Values estimated by a neural network (not simulated directly)

formula; space group; system; method; remark; transition level above valence band (0/-1) [eV]
CoAs3; Im-3, cubic; Mo_As center; ML-r2SCAN with HSE06 band edges; further charges may be stable; 0.23
CuZn3InS5; P1, triclinic; Ca_S center; ML-r2SCAN with HSE06 band edges; further charges may be stable; 1.87
Rb2K2Sb2O5; Cm, monoclinic; N_Sb center; ML-HSE06; further charges may be stable; 2.86
Ga2S3; P61, hexagonal; Br_S center; ML-HSE06; further charges may be stable; 2.40